Estimates for ideal, clean interfaces

At the ML-r²SCAN+rVV10 level, Ca<sub>2</sub>ZnN<sub>2</sub>(001) on a SrO<sub>2</sub>(001) substrate shows a work of separation (WoS) of 1.23 J m-2.